Values estimated by a neural network for materials that may not exist:

## PdSb2 in P-3m1, no. 164, (0001) face
an ML model of the study of adsorption in HSE06 (starting from r²SCAN's structures) results
adsorption energy of H2O by HSE06: 0.0 eV

## LuN(100) (Fm-3m) covered by InGaP2(112) (P-4m2) [zincblende (110)]
ML-r²SCAN+rVV10 results
remark: this method failed a lab check
work of separation: 0.7 J/m²

## Mn4NbNi15 in P4/mmm, no. 123
ML-GGA-PBEsol results
phonon-limited resistivity at 300 K: 17 μΩ cm

## AgO5SbSn in C2/c, no. 15, Sb_{Ag}, optimal growth conditions for forming the defect
ML-r²SCAN with HSE06 band edges results
remark: further charges may be stable
formation energy with Fermi level in mid gap: 0.5 eV

## Ti4NbC4 in I4/m, (001) surface
an ML model of the study of adsorption in HSE06 (starting from r²SCAN's structures) results
adsorption energy of N by HSE06: -3.0 eV

## MgSe2Zn in P-4m2, no. 115, Li_{Zn}
ML-r²SCAN+rVV10 with HSE06 band edges results
remark: further charges may be stable
transition level above valence band (0/-1): 0.6 eV

## MoO6W in Amm2, no. 38, Cl_{O}, optimal growth conditions for forming the defect
ML-r²SCAN with HSE06 band edges results
remark: further charges may be stable
formation energy with Fermi level in mid gap: 0.5 eV

## BaMn2O6 in P-31m, no. 162, interstitial barium (Ba_{i}) diffusion, ion charge: 2, path: the easiest
ML-r²SCAN on a learned potential's paths results
migration barrier: 0.8 eV

## Si14H10N4B3 in P-1
ML-r²SCAN+rVV10 results
estimated band gap: 1.3 eV

## NPa2V in P4/nmm, no. 129, (001) face
ML-RPBE results
adsorption energy of OH by RPBE: -1.3 eV

## AlIn3Sc3Zn2 in Pnma, no. 62
ML-r2SCAN meta-GGA results
plasma frequency: 2.9 eV

## GeMg2N6Sc2Si in Pmn21, no. 31, (010) face
ML-RPBE results
adsorption energy of H by RPBE: -0.2 eV